Surrogate-model predictions

According to ML-r²SCAN+rVV10, the ZnSe(100)/orthorhombic SrZrO₃(010) interface has an ideal work of separation of 1.19 J m⁻².
At the ML-r²SCAN+rVV10 level, the NaCl(100)/LaCuOSe(102) interface shows an ideal work of separation of 0.64 J m⁻².
At the ML-r²SCAN+rVV10 level, the NbTe₂(201̄)/cubic ZrO₂(110) interface (remark: this method failed a lab check: work of separation) shows an ideal work of separation of 0.45 J m⁻².
According to ML-r²SCAN+rVV10, the TiAl(001)/CeO₂(111) interface (remark: this method failed a lab check: work of separation) has an ideal work of separation of 3.17 J m⁻².
At the ML-r²SCAN+rVV10 level, the NdPt₂(110)/La₂Si₂O₇(011) interface (remark: this method failed a lab check: work of separation) shows an ideal work of separation of 1.65 J m⁻².
At the ML-r²SCAN+rVV10 level, the ZnIn₂Se₄(100)/tetragonal GeO₂(100) interface shows an ideal work of separation of 0.18 J m⁻².
At the ML-r²SCAN+rVV10 level, the RuAl(110)/Li(100) interface shows an ideal work of separation of 2.19 J m⁻².
According to ML-r²SCAN+rVV10, the ZrN(001) (rock salt type)/Al(111) interface (remark: this method has passed no lab check, and failed one on pairs that react) has an ideal work of separation of 1.82 J m⁻².
At the ML-r²SCAN+rVV10 level, the V₆Si₅(010)/WC(101̄0) interface shows an ideal work of separation of 4.38 J m⁻².
At the ML-r²SCAN+rVV10 level, the Ni₃C(011̄2)/MgWO₄(010) interface (remark: this method failed a lab check: work of separation) shows an ideal work of separation of 1.26 J m⁻².
According to ML-r²SCAN+rVV10, the Ti₅Se₄(100)/Hf₅Si₃(101̄0) interface has an ideal work of separation of 1.82 J m⁻².
According to ML-r²SCAN+rVV10, the Be(0001)/4H SiC(0001)B interface (remark: this method failed a lab check: work of separation) has an ideal work of separation of 3.13 J m⁻².